Surrogate-model predictions

formula  case  theory  remark  result
4H-silicon carbide  As on the Si site neighboring S on the C site (As_Si–S_C)  ML-HSE06  shallow levels aren't counted  transition level below conduction band (+2/+1) 1.62 eV
bromellite (beryllium oxide)  C on the O site neighboring N on the O site (C_O–N_O)  ML-estimated HSE06  shallow levels aren't counted  transition level above valence band (+2/+1) 2.42 eV
gallium phosphide  Mn hopping between interstitial positions, 1+ charge state  ML-predicted r2SCAN  -  migration barrier 0.59 eV
cadmium telluride  Si–vacancy pair moving on the Cd sublattice, 2- charge state  ML-r2SCAN  -  migration barrier 1.64 eV